Approximate values from a learned model for possibly hypothetical materials (not simulated directly):

## DyNa₂BrO₂ in P1, No. 1, (101̄) surface, from the bulk band edges
ML-r2SCAN+rVV10 results
remark: 4f levels left out
IP: 5.07 eV

## IrSO₄ in Pnma, No. 62, (011) surface, from the bulk band edges
ML-HSE06 hybrid DFT results
IP: 7.74 eV

## Na3GdAs2S8 in C2/c, (31-2) surface, from the bulk band edges
ML-r2SCAN+rVV10 results
IP: 5.77 eV

## magnesium tin oxide (Mg₂Sn₃O₈) in C2/m, No. 12, (100) surface, from the bulk band edges
ML-HSE06 hybrid DFT results
IP: 7.23 eV

## gallium aluminum phosphide (GaAlP₂) in P4̄m2, No. 115, (112) surface, from the bulk band edges
ML-HSE06 hybrid DFT results
IP: 5.99 eV

## Bi6IrO12 in R-3, (10-11) surface, from the bulk band edges
ML-r2SCAN meta-GGA results
IP: 5.11 eV

## Ca5MnP4 in Cm, (001) surface, from the bulk band edges
ML-HSE06 hybrid DFT results
IP: 2.99 eV

## Si₁₉Te₈ in R3c, No. 161, (112̄0) surface, from the bulk band edges
ML-HSE06 hybrid DFT results
IP: 5.17 eV

## Sr2Sn(Cr4)(OH)6·6H2O in P-1, (010) surface, from the bulk band edges
ML-r2SCAN+rVV10 results
IP: 3.62 eV

## FeCa₂SbSe₆ in I4̄m2, No. 119, (107) surface, from the bulk band edges
ML-r2SCAN+U results
IP: 5.50 eV

## barium lanthanum tungsten oxide (Ba₆La₂W₃O₁₈) in P31m, No. 157, (101̄0) surface, from the bulk band edges
ML-r2SCAN meta-GGA results
IP: 4.38 eV

## Na2ZnCoO4 in P2/c, (111) surface, from the bulk band edges
ML-r2SCAN meta-GGA results
IP: 4.63 eV

## sodium lanthanum molybdenum oxide (NaLaMo₂O₈) in I4̄, No. 82, (110) surface, from the bulk band edges
ML-r2SCAN meta-GGA results
IP: 7.95 eV

## lithium yttrium nitride (Li₃YN₂) in Ia3̄, No. 206, (110) surface, from the bulk band edges
ML-HSE06 hybrid DFT results
IP: 3.63 eV

## β-HfBaP₂O₈, (0001) surface, from the bulk band edges
ML-HSE06 hybrid DFT results
IP: 5.98 eV

## FeVO4 in Pnma, (010) surface, from the bulk band edges
ML-r2SCAN+U results
IP: 8.28 eV

## zinc indium scandium oxide (Zn₃InScO₆) in R3m, No. 160, (112̄3) surface, from the bulk band edges
ML-r2SCAN meta-GGA results
IP: 5.81 eV

## cesium iron oxide (Cs₃FeO₃) in P2₁/c, No. 14, (010) surface, from the bulk band edges
ML-HSE06 hybrid DFT results
IP: 2.90 eV

## TlRhO₄H₂ in Pc, No. 7, (110) surface, from the bulk band edges
ML-HSE06 hybrid DFT results
IP: 6.37 eV

## LaSr₂SbO₆ in P2₁/c, No. 14, (101̄) surface, from the bulk band edges
ML-r2SCAN meta-GGA results
IP: 5.68 eV

## copper vanadium oxide (CuV₂O₆) in C2/m, No. 12, (111) surface, from the bulk band edges
ML-r2SCAN meta-GGA results
IP: 7.49 eV

## lead niobium oxide (PbNb₂O₆) in R3, No. 146, (31̄2̄1) surface, from the bulk band edges
ML-HSE06 hybrid DFT results
IP: 7.82 eV

## indium aluminum nitride (InAlN₂) in P4̄m2, No. 115, (112) surface, from the bulk band edges
ML-r2SCAN meta-GGA results
IP: 5.67 eV

## yttrium indium sulfide (YIn₃S₆) in P2₁/m, No. 11, (100) surface, from the bulk band edges
ML-r2SCAN+rVV10 results
IP: 6.40 eV